compound	symmetry	theory	remark	result
rhombohedral PtS8Ti3	#166	ML-HSE06	-	estimated bandgap energy 0.69 eV
fcc Cu (100)/cubic BAs (110) contact	-	ML-r2SCAN+rVV10 with HSE06 band edges	this method failed a lab check	Schottky barrier height for electrons 1.38 eV
ZrC on BeTe(110)	-	ML-r²SCAN	-	energy per unit interface area 0.48 J/m^2
orthorhombic MgNi4O10	#38	ML-r2SCAN+U and HSE06	-	static dielectric constant ε_0 9.0
orthorhombic AsCdPSr2	#36	ML-HSE06	-	estimated bandgap energy 1.42 eV
a-TiO2-Nb2O5-ZrO2 (21.2 mol% ZrO2 and 17.6 mol% Nb2O5, balance TiO2)	-	ML-r2SCAN+rVV10	a learned potential made the glass	formation energy per atom (E_form) -3.22 eV per atom
6H-SiC (0001)/Hf2Au interface	-	ML-r²SCAN	-	energy per unit interface area 1.42 J/m^2
triclinic BrFH2N8O4Zn	#2	ML-r2SCAN+rVV10	-	m_h 7.6 m_0